Estimated by a model fitted to DFT

ML-estimated r2SCAN+rVV10 predicts that bcc Nb (110)/cubic ScPt₃ (110) has a work of separation of 5.14 J/m^2.

ML-estimated r2SCAN+rVV10 predicts that hexagonal HfB₂ (10-11)/orthorhombic Ag₃Sn (021) has a work of separation of 2.12 J/m^2.

ML-estimated r2SCAN+rVV10 gives Tl(0001) on YTaO4(−111) (M′-fergusonite structure) (remark: this method failed a lab check: a work of adhesion's change between two substrates) a work of separation of 0.44 J/m^2.

ML-estimated r2SCAN+rVV10 predicts that tetragonal NbTe₄ (110)/cubic SrTiO₃ (110) (remark: this method failed a lab check: work of separation) has a work of separation of 0.34 J/m^2.

ML-estimated r2SCAN+rVV10 gives R-3c LaCuO3(11-20) on Cmc21 Cs2Se3(010) (remark: this method failed a lab check: work of separation) a work of separation of 0.51 J/m^2.

ML-estimated r2SCAN+rVV10 predicts that orthorhombic CrB (111)/rock-salt KI (100) (remark: this method failed a lab check: work of separation) has a work of separation of 0.42 J/m^2.

ML-estimated r2SCAN+rVV10 predicts that orthorhombic Pd₂B (101)/AlB2-type ThNi₂ (10-11) has a work of separation of 3.3 J/m^2.

ML-estimated r2SCAN+rVV10 predicts that A15 Nb₃Te (110)/tetragonal Ca₂ZnN₂ (001) (remark: this method failed a lab check: work of separation) has a work of separation of 2.23 J/m^2.

ML-estimated r2SCAN+rVV10 predicts that P63/mcm Hf5Si3(10-10) on Pm-3m ZrIr3(100) has a work of separation of 5.58 J/m^2.

ML-estimated r2SCAN+rVV10 gives LaOCl (001) covered by Pd (111) (remark: this method failed a lab check: a work of adhesion's change between two substrates) a work of separation of 0.72 J/m^2.

ML-estimated r2SCAN+rVV10 predicts that orthorhombic GeS (100)/TiO₂ (100) [P4₂/mnm] has a work of separation of 0.32 J/m^2.

ML-estimated r2SCAN+rVV10 gives P-4m2 Si3Ge(112) [diamond structure (110)] on P21/m Bi2In4S9(100) a work of separation of 1 J/m^2.

ML-estimated r2SCAN+rVV10 predicts that bcc Cr (100)/cubic MgS (100) (remark: this method failed a lab check: work of separation) has a work of separation of 1.07 J/m^2.

ML-estimated r2SCAN+rVV10 gives hexagonal SrCuAs (11-20)/chalcopyrite AgGaTe₂ (101) a work of separation of 1.03 J/m^2.

ML-estimated r2SCAN+rVV10 gives TiSi₂ (111) [Fddd]/cubic ScPdSb (110) (remark: this method failed a lab check: work of separation) a work of separation of 1.91 J/m^2.

ML-estimated r2SCAN+rVV10 predicts that cubic GaAs (110)/cubic ZnAl₂O₄ (110) has a work of separation of 1.21 J/m^2.